About these data: all values are estimated by a machine-learned model of the named method and are neither calculated nor measured. Some random noise has been added.

The surrogate HSE total binding energy (neutral cluster relative to all its separate neutral parts, positive if bound) for a vacant site bordered by one Se and one B in substitutional positions in Si is 3.5 eV.
The value we adopt for the surrogate HSE attachment energy (one extra neutral interstitial joining a neutral cluster, positive if bound) of the defect in germanium made by adding the Cr_i defect to a vacancy whose nearest neighbours include four P is 3.70 eV.
In the case of a monovacancy with two Te and one As substituted in its first shell in germanium, the overall cluster binding energy (all species neutral, positive when more stable than the fully separated parts) from surrogate HSE is 6.2 eV.
The surrogate HSE functional places the binding energy of the complex (positive means attraction) for neutral pair from neutral constituents for a pair made of a substitutional arsenic atom and zirconium in an interstitial position in Si at 0.12 eV.
